Machine-learning estimates, not calculations

estimated r²SCAN+rVV10 run on film of ScS(100) [Fm-3m] on Tm2O2S(0001) [P-3m1] (remark: this method failed a lab check: work of separation) finished: work of separation per unit area = 1.6 J/m²
estimated r²SCAN+rVV10 run on P-3m1 Co2AlSi2(01-11) on P-3m1 MgBe2N2(10-11) (remark: this method failed a lab check: work of separation) finished: work of separation per unit area = 0.9 J/m²
estimated r²SCAN+rVV10 run on Fm-3m Fe3Si(100) on Pmmn CuTe(001) finished: work of separation per unit area = 1.8 J/m²
estimated r²SCAN+rVV10 run on film of YAg(110) [Pm-3m] on Nb3Pt(100) [Pm-3n] finished: work of separation per unit area = 3.5 J/m²
estimated r²SCAN+rVV10 run on B-ended ScB2(0001) (aluminium diboride type) with a Nb(110) overlayer (remark: this method has passed no lab check, and failed one on pairs that react) finished: interface separation energy = 7.2 J/m²
estimated r²SCAN+rVV10 run on YB6(111) (calcium hexaboride type) with a Ni(001) overlayer (remark: this method has passed no lab check, and failed one on pairs that react) finished: interface separation energy = 3.5 J/m²
estimated r²SCAN+rVV10 run on I41/amd WB(001) on I-42m V3S(110) finished: work of separation per unit area = 4.2 J/m²
estimated r²SCAN+rVV10 run on P4/mbm Nb3Si2(111) on I-43m Pd16S7(110) finished: work of separation per unit area = 3.7 J/m²
estimated r²SCAN+rVV10 run on film of Ti2C(110) [Fd-3m] on AlInAs2(112) [P-4m2] [zincblende (110)] (remark: this method failed a lab check: work of separation) finished: work of separation per unit area = 3.4 J/m²
estimated r²SCAN+rVV10 run on film of TaB(010) [Cmcm] on Nb2B3(111) [Cmcm] finished: work of separation per unit area = 4.6 J/m²
estimated r²SCAN+rVV10 run on Pm-3n Nb3Pt(100) on Fm-3m KF(100) (remark: this method failed a lab check: work of separation) finished: work of separation per unit area = 0.9 J/m²
estimated r²SCAN+rVV10 run on film of HfTe5(010) [Cmcm] on Fe3Si(111) [Fm-3m] finished: work of separation per unit area = 1.9 J/m²
estimated r²SCAN+rVV10 run on film of VH2(110) [Fm-3m] on Ho(0001) [P63/mmc] finished: work of separation per unit area = 2.8 J/m²
estimated r²SCAN+rVV10 run on film of Pb3O4(100) [Pbam] on BaTiO3(110) [P4mm] finished: work of separation per unit area = 1.2 J/m²
estimated r²SCAN+rVV10 run on film of ScPd3(111) [Pm-3m] on Au(111) [Fm-3m] finished: work of separation per unit area = 3.2 J/m²
estimated r²SCAN+rVV10 run on film of Bi2Se3(0001) [R-3m] on K2S3(110) [Cmc21] finished: work of separation per unit area = 0.2 J/m²
estimated r²SCAN+rVV10 run on R-3m KPrS2(0001) on R-3m BaTiF6(11-20) finished: work of separation per unit area = 0.4 J/m²
estimated r²SCAN+rVV10 run on film of Th(110) [Fm-3m] on CdSe(11-20) [P63mc] (remark: this method failed a lab check: work of separation) finished: work of separation per unit area = 1.9 J/m²
estimated r²SCAN+rVV10 run on film of TiSi2(010) [Cmcm] on BaSnO3(100) [Pm-3m] (remark: this method failed a lab check: work of separation) finished: work of separation per unit area = 2.4 J/m²
estimated r²SCAN+rVV10 run on film of SmRh(111) [Pm-3m] on GaSb(111)A [F-43m] (remark: this method failed a lab check: work of separation) finished: work of separation per unit area = 2.3 J/m²
estimated r²SCAN+rVV10 run on film of Fe(111) [Im-3m] on Ti2AlC(0001) [P63/mmc] finished: work of separation per unit area = 4.2 J/m²
estimated r²SCAN+rVV10 run on film of WC(10-10) [P-6m2] on Co(111) [Fm-3m] finished: work of separation per unit area = 5 J/m²
estimated r²SCAN+rVV10 run on P4/nmm PrSF(001) on R-3m KLaS2(10-14) finished: work of separation per unit area = 0.5 J/m²
estimated r²SCAN+rVV10 run on film of Pt2Si(100) [I4/mmm] on Ni(110) [Fm-3m] finished: work of separation per unit area = 3.6 J/m²